Surrogate-model predictions

{"formula": "P6/mmm LaCu2(0001) on P63/mmc Re(10-10)", "xc": "ML-predicted r2SCAN+rVV10", "work of separation [J/m²]": 3.64}